Surrogate-model predictions

o-HfO2 (space group Pca21), Be_Hf-Li_i complex
functional: ML-estimated HSE06
complex binding energy, Be_Hf(-2) + Li_i(-1) → Be_Hf–Li_i(-3): 0.7 eV